- Y12Nb3Ga3Co2Ru3Pt4 (R3m): ML-DFT (r2SCAN) elastic stiffness constant C44 42.5 GPa
- Sr2VSbO6 (Cmc21): ML-DFT (r2SCAN) hole effective mass along c 4.8 m₀